Machine-learning estimates, not calculations

compound & functional & remark & interfacial work of separation [J/m²] \\
\hline
K(110) [Im-3m]/GaSe(0001) [P6_3/mmc] stack & ML-r2SCAN+rVV10 & this method failed a lab check: work of separation & 0.51 \\
Zn(0001) [P6_3/mmc]/GeO2(10-10) [P3_121] stack & ML-r2SCAN+rVV10 & this method failed a lab check: work of separation & 1.79 \\
ZrAl3(001) [I4/mmm]/BaMoO3(100) [Pm-3m] stack & ML-r2SCAN+rVV10 & - & 3.02 \\
PtSb(10-10) [P6_3/mmc]/SrZnF4(001) [I4_1/a] stack & ML-r2SCAN+rVV10 & this method failed a lab check: work of separation & 0.25 \\
AuSn(10-11) [P6_3/mmc]/ZnTe(100) [F-43m] stack & ML-r2SCAN+rVV10 & this method failed a lab check: work of separation & 0.82 \\
P42/mnm MnO2(110) on I-4 ZnAl2Te4(100) & ML-r2SCAN+rVV10 & - & 0.79 \\
MgCN2(01-12) [R-3m]/SnO2(110) [P4_2/mnm] stack & ML-r2SCAN+rVV10 & - & 0.91 \\
Fddd RuAl2(001) on Fm-3m SrF2(110) & ML-r2SCAN+rVV10 & - & 0.59 \\
Pa-3 PdAs2(110) on Pm-3m SrZrO3(110) & ML-r2SCAN+rVV10 & this method failed a lab check: work of separation & 1.17 \\
HfSe3(001) [P2_1/m]/CsICl2(01-12) [R-3m] stack & ML-r2SCAN+rVV10 & - & 0.18 \\
V3Si(100) [Pm-3n]/BeS(100) [F-43m] stack & ML-r2SCAN+rVV10 & this method failed a lab check: work of separation & 2.27 \\
Fe4N(110) [Pm-3m]/Sm2O2Se(01-11) [P-3m1] stack & ML-r2SCAN+rVV10 & this method failed a lab check: work of separation & 2.04 \\
MnTe(0001) [P6_3/mmc]/GaS(0001) [P6_3/mmc] stack & ML-r2SCAN+rVV10 & - & 0.17 \\
SrNb4O6(001) [P4/mmm]/InGaAs2(001) [P-4m2] [zincblende (100)] stack & ML-r2SCAN+rVV10 & this method failed a lab check: work of separation & 1.28 \\
LuS(100) [Fm-3m]/YSi(001) [Cmcm] stack & ML-r2SCAN+rVV10 & - & 1.15 \\
Mo5Si3(100) [I4/mcm]/Nb5Si3(100) [I4/mcm] stack & ML-r2SCAN+rVV10 & - & 5.96 \\
LaPb3(111) [Pm-3m]/Ti2Se(010) [Pnnm] stack & ML-r2SCAN+rVV10 & - & 1.91 \\
Ti3AlC(111) [Pm-3m]/Tl(0001) [P6_3/mmc] stack & ML-r2SCAN+rVV10 & - & 1.98 \\
SrMg(110) [Pm-3m]/Au(111) [Fm-3m] stack & ML-r2SCAN+rVV10 & - & 2.53 \\
YPt2(111) [Fd-3m]/Pt3Ge(101) [I4/mcm] stack & ML-r2SCAN+rVV10 & - & 4.15 \\
PbTe(110) [Fm-3m]/GeSe(100) [Pnma] stack & ML-r2SCAN+rVV10 & - & 0.45 \\
Ag2F(10-10) [P-3m1]/YB2(10-11) [P6/mmm] stack & ML-r2SCAN+rVV10 & - & 2.76 \\
CuAu(001) [P4/mmm]/K3Bi(0001) [P6_3/mmc] stack & ML-r2SCAN+rVV10 & this method failed a lab check: work of separation & 1.15 \\
R-3m HgIn(01-12) on Pm-3m TbMg(100) & ML-r2SCAN+rVV10 & - & 2.39 \\